Neural-network predictions for materials that may not exist (not first-principles results):

| Compound | Method | Remark | Mass density ρm [g/cm^3] |
|---|---|---|---|
| amorphous In55Sb15Mg18Se12 | ML-r2SCAN+rVV10 | a learned potential made the glass | 5.72 |
| Fe₃₉Ge₂₇B₃₄ glass (at.%) | ML-r²SCAN | a learned potential made the glass | 6.50 |
| Ge₇Si₃₂Te₆₁ glass (at.%) | ML-r2SCAN+rVV10 | a learned potential made the glass | 4.39 |
| SiO₂–SrO–GeO₂ glass (52 mol% SiO₂, 32 mol% SrO, 16 mol% GeO₂) | ML-r2SCAN+rVV10 | a learned potential made the glass | 3.42 |
| La₂O₃–Al₂O₃–HfO₂–ZrO₂ glass (37.4 mol% La₂O₃, 15.3 mol% Al₂O₃, 30.5 mol% HfO₂, 16.8 mol% ZrO₂) | ML-r2SCAN+rVV10 | a learned potential made the glass | 6.32 |
| amorphous Ti49Si29Nb22 oxide | ML-r2SCAN+rVV10 | a learned potential made the glass | 3.48 |
| amorphous Al72C28 oxide | ML-r2SCAN+rVV10 | a learned potential made the glass | 3.06 |
| Ag₃₄Al₁₅Se₅₁ glass (at.%) | ML-r2SCAN+rVV10 | a learned potential made the glass | 5.81 |
| Fe₅₁Si₁₉P₃₀ glass (at.%) | ML-r²SCAN | a learned potential made the glass | 6.00 |
| In₂O₃–SiO₂–GeO₂–HfO₂ glass (58.7 mol% In₂O₃, 20.6 mol% SiO₂, 12.7 mol% GeO₂, 7.9 mol% HfO₂) | ML-r2SCAN+rVV10 | a learned potential made the glass | 6.29 |
| Fe₄₈Ni₂₄W₁₁Si₁₇ glass (at.%) | ML-r²SCAN | a learned potential made the glass | 9.13 |
| HfO₂–Nb₂O₅–Ta₂O₅ glass (80.2 mol% HfO₂, 15.6 mol% Nb₂O₅, 4.2 mol% Ta₂O₅) | ML-r2SCAN+rVV10 | a learned potential made the glass | 7.94 |
| amorphous Co72Ta22Si6 | ML-r²SCAN | a learned potential made the glass | 11.33 |
| Si₀.₆₇Y₀.₂₅Bi₀.₀₈O₀.₃₅N₀.₉₉ glass | ML-r2SCAN+rVV10 | a learned potential made the glass | 4.14 |
| amorphous Al47Si43B10 oxynitride with 13% N | ML-r2SCAN+rVV10 | a learned potential made the glass | 2.67 |
| amorphous Si74B21Li5 oxide | ML-r2SCAN+rVV10 | a learned potential made the glass | 2.15 |
| Ta₂O₅–TeO₂ glass (78.6 mol% Ta₂O₅, 21.4 mol% TeO₂) | ML-r2SCAN+rVV10 | a learned potential made the glass | 7.24 |
| amorphous Hf40Ta31Cu15Nb14 oxide | ML-r2SCAN+rVV10 | a learned potential made the glass | 7.77 |
| SnO₂-ZnO-In₂O₃ glass (molar ratio 45.7:45.7:8.7) | ML-r2SCAN+rVV10 | a learned potential made the glass | 6.37 |
| Si₀.₈₃Al₀.₁₇O₀.₉₄N₀.₆₅ glass | ML-r2SCAN+rVV10 | a learned potential made the glass | 2.75 |
| SiO₂–GeO₂–B₂O₃ glass (66.7 mol% SiO₂, 27.5 mol% GeO₂, 5.8 mol% B₂O₃) | ML-r2SCAN+rVV10 | a learned potential made the glass | 2.57 |
| Ge₁₄Sb₁₅Se₇₁ glass (at.%) | ML-r2SCAN+rVV10 | a learned potential made the glass | 4.58 |
| ZnO–GeO₂–In₂O₃–Ga₂O₃ glass (75 mol% ZnO, 16.3 mol% GeO₂, 6.5 mol% In₂O₃, 2.2 mol% Ga₂O₃) | ML-r2SCAN+rVV10 | a learned potential made the glass | 5.54 |
| Ge₃₅Te₂₂Se₄₃ glass (at.%) | ML-r2SCAN+rVV10 | a learned potential made the glass | 4.69 |
| amorphous As36La16Se48 | ML-r2SCAN+rVV10 | a learned potential made the glass | 5.04 |
| Zr₈₁Co₈P₁₁ glass (at.%) | ML-r²SCAN | a learned potential made the glass | 6.53 |
| Al₂O₃–SnO₂ glass (88.7 mol% Al₂O₃, 11.3 mol% SnO₂) | ML-r2SCAN+rVV10 | a learned potential made the glass | 3.52 |
| S₈₀K₂₀ glass | ML-r2SCAN+rVV10 | a learned potential made the glass | 2.44 |
| amorphous Sr97Cu3 oxide | ML-r2SCAN+rVV10 | a learned potential made the glass | 4.39 |
| ZnO–Al₂O₃–In₂O₃ glass (91.9 mol% ZnO, 5.9 mol% Al₂O₃, 2.2 mol% In₂O₃) | ML-r2SCAN+rVV10 | a learned potential made the glass | 5.28 |
| Si₀.₆₈La₀.₁₉P₀.₁₃O₀.₇₇N₀.₈ glass | ML-r2SCAN+rVV10 | a learned potential made the glass | 3.67 |
| amorphous Al80Co20 oxide | ML-r2SCAN+rVV10 | a learned potential made the glass | 3.59 |